Estimates from a network trained on simulations for possibly hypothetical materials (not calculations):

With ML-RPBE, we obtain for the (0001) surface of Ce2Co15Ga2 [R-3m] a *HCOO adsorption energy ΔE from RPBE of -1.93 eV.

Calculations on orthorhombic Zn2CdO3 [#71] with ML-r²SCAN0 yield an ε(0) of 21.8.

Calculations on tantalum-site titanium (TiTa) in orthorhombic KAg2TaSe4 [#40] with an ML model of the study of a defect (r²SCAN+rVV10, against HSE06's band edges, with one trapped carrier's self-interaction removed) (remark: further charges may be stable) yield a ΔHf of the defect at EF = E_VBM + Eg/2 in its most favorable growth limit of -0.06 eV.

Calculations on AlP/In0.0625Al0.625Ga0.3125As0.4375Sb0.5625 on ZnSe(001) with ML-HSE06 with spin–orbit coupling (remark: this method failed a lab check) yield a valence-band edge of AlP above that of In0.0625Al0.625Ga0.3125As0.4375Sb0.5625 of -1.42 eV.

Calculations on amorphous Co62Ba32Al6 (at.%) with ML-r2SCAN (remark: a learned potential made the glass) yield a per-atom formation energy of 0.05 eV atom⁻¹.

Calculations on C16H13ClO2 [P21] with ML-r²SCAN+rVV10 yield an electron band mass of 7.1 m_0.

Calculations on orthorhombic Ti2MoGa3 [#71] with ML-r2SCAN yield a G of 71 GPa.

Calculations on the Li3Sb (100)/Si (100) heterointerface, lattice match 2 with ML-r²SCAN+rVV10 with HSE06 band edges yield a valence-band edge of Li3Sb above that of Si of 0.34 eV.

With an ML model of a dielectric-dependent hybrid with spin–orbit coupling, we obtain for Ca0.5Pb0.5Zr0.25Ti0.75O3/Ba0.5Pb0.5Hf0.25Ge0.75O3 on BiAl0.75Ga0.25O3(001) (remark: this method failed a lab check) a valence-band edge of Ca0.5Pb0.5Zr0.25Ti0.75O3 above that of Ba0.5Pb0.5Hf0.25Ge0.75O3 of 0.76 eV.

Calculations on P63/mmc Cd(0001) on Cmcm CaPtO3(110) with ML-r²SCAN+rVV10 with HSE06 band edges (remark: this method failed a lab check) yield a Schottky barrier to the conduction band of 2.01 eV.

With ML-r²SCAN with HSE06's shift, we obtain for amorphous (HfO2)0.779(Nb2O5)0.128(In2O3)0.035(SiO2)0.058 (remark: a learned potential made the glass; this method failed a lab check) a predicted Tauc bandgap Eg of 4.39 eV.

Calculations on tetragonal Ta5Cu3 [#140] with ML-r2SCAN yield a mean linear CTE at 300 K of 7.5 ppm/°C.

Calculations on trigonal Ti4Sn3Si [#164] with ML-r²SCAN+rVV10 yield a bulk modulus K of 108 GPa.

Calculations on Sr3Y2Cu2PtO10 [C2/m] with ML-HSE06 yield a high-frequency dielectric constant of 4.15.

Calculations on orthorhombic Ba2ZnPd3Pt2Rh6 [#71] with ML-r2SCAN yield a formation energy of -0.25 eV atom⁻¹.

With ML-r²SCAN+rVV10, we obtain for MgSb2O6 (001) covered by hexagonal YSi2 (10-10) (remark: this method failed a lab check) an interface separation energy of 3.34 J/m2.

Calculations on amorphous Ga32As10Te9Se49 (at.%) with ML-r²SCAN+rVV10 (remark: a learned potential made the glass) yield a per-atom formation energy of -0.42 eV atom⁻¹.

Calculations on the Sr0.5Pb0.5ZrO3/NaSbO3 interface, coherently strained to (001)-oriented BaTiO3 with an ML model of a dielectric-dependent hybrid with spin–orbit coupling (remark: this method failed a lab check) yield a valence-band edge of Sr0.5Pb0.5ZrO3 above that of NaSbO3 of 1.52 eV.

With ML-r2SCAN, we obtain for tetragonal La4Ga4NiPt3 [#139] (remark: without LO-TO splitting) a highest phonon wavenumber at q = 0 (without LO–TO splitting) of 196 cm⁻¹.

Calculations on the In0.4375Al0.375Ga0.1875As/In0.5Al0.5As interface, coherently strained to (110)-oriented Ge with ML-HSE06 with spin–orbit coupling (remark: this method failed a lab check) yield a conduction-band edge of In0.5Al0.5As above that of In0.4375Al0.375Ga0.1875As of 0.01 eV.

With ML-r²SCAN+rVV10 with HSE06 band edges, we obtain for the NaBr (100)/InS (101) heterointerface a valence-band edge of NaBr above that of InS of -1.87 eV.

Calculations on single-layer BiOBr contacted by Ir (110) with ML-r²SCAN+rVV10 yield a work per unit area to rigidly separate the interface of 0.76 J/m2.

With ML-r²SCAN+U, we obtain for rhombohedral Ag3CoO6 [#146] a predicted Eg of 0.38 eV.

Calculations on nitrogen-site silicon (SiN) in triclinic C6H7NO6S2 [#2] with ML-HSE06 (remark: further charges may be stable) yield a (0/-) CTL above the VBM of 3.12 eV.